{"compound": "TcZrO4", "space_group": "I-4m2", "system": "temperature: 300 K", "method": "ML-r²SCAN", "isotopically pure κph [W m⁻¹ K⁻¹]": 14}
{"compound": "β-calcium metaphosphate", "system": "temperature: 300 K", "method": "ML-r²SCAN", "isotopically pure κph [W m⁻¹ K⁻¹]": 1.9}
{"compound": "Ac2CuS2O14Te2", "space_group": "P-1", "system": "temperature: 300 K", "method": "ML-r²SCAN", "isotopically pure κph [W m⁻¹ K⁻¹]": 1.5}
{"compound": "InLaBaS4", "space_group": "P2_1/m", "system": "temperature: 300 K", "method": "ML-r²SCAN", "isotopically pure κph [W m⁻¹ K⁻¹]": 0.9}
{"compound": "Sc6MgSiO12", "space_group": "R-3", "system": "temperature: 300", "method": "ML-r²SCAN", "κL (avg., isotopically pure, 300 K, r2SCAN-BTE) [W m⁻¹ K⁻¹]": 13}
{"compound": "K3HPo", "space_group": "Pm-3m", "system": "temperature: 300 K", "method": "ML-r²SCAN", "isotopically pure κph [W m⁻¹ K⁻¹]": 1.1}
{"compound": "ZnRa2Te3", "space_group": "Pnma", "method": "ML-r²SCAN", "κL (avg., isotopically pure, 300 K, r2SCAN-BTE) [W m⁻¹ K⁻¹]": 0.9}
{"compound": "Cs4S2H2Se", "space_group": "I4/mmm", "system": "temperature: 300", "method": "ML-r2SCAN+rVV10", "κL (avg., isotopically pure, 300 K, r2SCAN-BTE) [W m⁻¹ K⁻¹]": 0.6}
{"compound": "Cd2InHg2PSe2S2", "space_group": "Cm", "system": "temperature: 300", "method": "ML-r2SCAN+rVV10", "κL (avg., isotopically pure, 300 K, r2SCAN-BTE) [W m⁻¹ K⁻¹]": 0.7}
{"compound": "Na2CrO4", "space_group": "P-1", "system": "at 300 K", "method": "ML-r²SCAN", "isotopically pure κph [W m⁻¹ K⁻¹]": 1.1}
{"compound": "In2CrTe3P3Se9", "space_group": "Aem2", "system": "temperature: 300 K", "method": "ML-r2SCAN+rVV10", "isotopically pure κph [W m⁻¹ K⁻¹]": 0.8}
{"compound": "YBiB2O6", "space_group": "R-3", "method": "ML-r²SCAN", "κL (avg., isotopically pure, 300 K, r2SCAN-BTE) [W m⁻¹ K⁻¹]": 4}
{"compound": "L21 TiRu2Si", "system": "temperature: 300 K", "method": "ML-r²SCAN", "isotopically pure κph [W m⁻¹ K⁻¹]": 40}
{"compound": "BaAlIO6", "space_group": "P312", "system": "at 300 K", "method": "ML-r²SCAN", "isotopically pure κph [W m⁻¹ K⁻¹]": 7}
{"compound": "BeCdSe2", "space_group": "I-42d", "system": "temperature: 300", "method": "ML-r²SCAN", "κL (avg., isotopically pure, 300 K, r2SCAN-BTE) [W m⁻¹ K⁻¹]": 8}
{"compound": "Li10Na3Rb5F18", "space_group": "Cc", "system": "temperature: 300 K", "method": "ML-r2SCAN+rVV10", "isotopically pure κph [W m⁻¹ K⁻¹]": 1.0}
{"compound": "NaTlBr4", "space_group": "P212121", "method": "ML-r²SCAN", "κL (avg., isotopically pure, 300 K, r2SCAN-BTE) [W m⁻¹ K⁻¹]": 0.28}
{"compound": "VSnRbCl6", "space_group": "P312", "system": "temperature: 300 K", "method": "ML-r2SCAN+U+rVV10", "isotopically pure κph [W m⁻¹ K⁻¹]": 0.6}
{"compound": "InScS3", "space_group": "Pc", "system": "temperature: 300 K", "method": "ML-r2SCAN+rVV10", "isotopically pure κph [W m⁻¹ K⁻¹]": 2.1}
{"compound": "C15H16FeO2", "space_group": "P2_1", "system": "temperature: 300 K", "method": "ML-r2SCAN+rVV10", "isotopically pure κph [W m⁻¹ K⁻¹]": 1.5}
{"compound": "NaMgF3", "space_group": "Pnma", "system": "at 300 K", "method": "ML-r²SCAN", "isotopically pure κph [W m⁻¹ K⁻¹]": 4}
{"compound": "RbBH2", "space_group": "Pnma", "system": "temperature: 300 K", "method": "ML-r²SCAN", "isotopically pure κph [W m⁻¹ K⁻¹]": 1.5}
{"compound": "ZrBa2S4", "space_group": "P4_2/ncm", "system": "temperature: 300 K", "method": "ML-r²SCAN", "isotopically pure κph [W m⁻¹ K⁻¹]": 1.1}
{"compound": "Rb2NaGaF6", "space_group": "R-3m", "method": "ML-r²SCAN", "κL (avg., isotopically pure, 300 K, r2SCAN-BTE) [W m⁻¹ K⁻¹]": 1.3}